ML estimates for real and hypothetical materials

We ran ML-DFT-r2SCAN on Be5PtTe6 (P-4m2) and found that its electron band mass is 0.5 mₑ.

We ran ML-DFT-r2SCAN on AgBeF3 (Pm-3m) and found that its electron band mass is 0.5 mₑ.

We ran ML-r2SCAN, without spin-orbit coupling, over all directions on GeB2Se4 (I422) and found that its electron band mass is 0.5 mₑ.

When GaAsP (P21/c) is calculated with ML-DFT-r2SCAN, the electron band mass is 0.4 mₑ.

When Au4GaN5 (P21) is calculated with ML-HSE06 with spin-orbit coupling where it matters, over all directions, the electron band mass is 0.5 mₑ.

When RbTa3Ga2O11 (P21/m) is calculated with ML-r2SCAN, without spin-orbit coupling, over all directions, the electron band mass is 1.7 mₑ.

When Ge5P3H (P63/mcm) is calculated with ML-DFT-r2SCAN, the electron band mass is 0.3 mₑ.

When RaAg2GeS4 (I222) is calculated with ML-DFT-r2SCAN, the electron band mass is 0.3 mₑ.

When C5H5Cl2CuNO (P21/c) is calculated with ML-r2SCAN+rVV10, the electron band mass is 21 mₑ.

When GdInS3 (Pnma) is calculated with ML-r2SCAN+U, the electron band mass is 0.9 mₑ.

We ran ML-DFT-r2SCAN on RbScO2 (I-42d) and found that its electron band mass is 0.5 mₑ.

When SrLaAlTcO6 (P2/m) is calculated with ML-DFT-r2SCAN, the electron band mass is 2.1 mₑ.

When K5CaTaP4 (Cc) is calculated with ML-DFT-r2SCAN, the electron band mass is 1.5 mₑ.

We ran ML-r2SCAN+U on Rb4CoO4 (P-1) and found that its electron band mass is 22 mₑ.

We ran ML-DFT-r2SCAN on AsF3 (P212121) and found that its electron band mass is 2.0 mₑ.

When In2Fe5IrO12 (P-1) is calculated with ML-HSE06 with spin-orbit coupling where it matters, over all directions, the electron band mass is 4 mₑ.